At the ML-r²SCAN level, a neutral missing N atom in trigonal Zr3Sc2VN6 (space group P-3m1) (N-rich conditions) shows an E_f of 3.59 eV.
According to ML-r²SCAN, a neutral O vacancy in Zn4RuO6 (space group R-3c) (O-rich) has an E_f of 3.56 eV.
At the ML-r²SCAN+rVV10 level, a neutral As vacancy in Na4CAs2O7·2H2O (space group P-4) (As-rich) shows an E_f of 4.49 eV.
According to ML-r²SCAN, a neutral missing S atom in monoclinic MgHg2S3 (space group Cc) (S-rich conditions) has an E_f of 1.85 eV.